Estimated by a model fitted to DFT

Compound, Method, Remark, Work of separation [J/m²]
In (101)/TaN-ended TaN (11−21) (ε-TaN structure) interface, ML-predicted r2SCAN+rVV10, "this method has passed no lab check, and failed one on pairs that react", 1.84
orthorhombic Cr3C2 (001) on top of B2 TbMg (110), ML-predicted r2SCAN+rVV10, -, 3.21
hexagonal Nb3S4 (10-10) on top of trirutile MgSb2O6 (001), ML-predicted r2SCAN+rVV10, this method failed a lab check: work of separation, 2.19
tetragonal VNi3 (001) on top of tetragonal Co2B (101), ML-predicted r2SCAN+rVV10, -, 5.65
tetragonal WB (001) on top of hexagonal SrPd5 (10-10), ML-predicted r2SCAN+rVV10, -, 3.72
rock-salt NdS (100) on top of tetragonal RbN3 (001), ML-predicted r2SCAN+rVV10, this method failed a lab check: work of separation, 0.68
Pm-3m Mg3NF3(100) on Fd-3m CoAl2O4(100), ML-predicted r2SCAN+rVV10, -, 1.84
cubic LaZn (110) on top of TaN (11-20) [P-6m2], ML-predicted r2SCAN+rVV10, -, 3.61